Estimated by a model fitted to DFT

When diffusion of interstitial fluorine in cuprite Cu₂O (q = +1) is calculated with ML-predicted hybrid DFT (HSE06), the migration barrier is 1.59 eV.